| Formula | Symmetry | Method | Result |
|---|---|---|---|
| LiCrBr4 | P2/m | ML-HSE06 | ε∞ 4.05 |
| Tl3Ti2K2CsF12 | Cmm2 | ML-r2SCAN+U and HSE06 | ε∞ 2.55 |
| FrTlS2O8 | R-3 | ML-r2SCAN | ε∞ 2.82 |
| Mg2Ge3S8 | P321 | ML-r2SCAN | ion-clamped dielectric constant (r²SCAN) 5.13 |
| Ca2ZnF8 | P-1 | ML-r2SCAN and HSE06 | ε∞ 2.87 |
| SiGa2Se4 | P4/nnc | ML-HSE06 | ε∞ 6.72 |
| AlCaSiH | P3m1 | ML-HSE06 | ε∞ 11.4 |
| sodium plumbite (Na2PbO2) | C2/c | ML-r2SCAN | ε∞ 4.10 |
| Cu3MgSe2O8 | P3c1 | ML-HSE06 | ε∞ 3.80 |
| Sc2Mg3Ge3O12 | Ia-3d | ML-HSE06 | ε∞ 3.29 |
| Sc4Bi2O9 | P1 | ML-r2SCANh | ε∞ 4.45 |
| PtIr4Sn3Ti5Hf2 | P1 | ML-r2SCAN | ion-clamped dielectric constant (r²SCAN) 18.5 |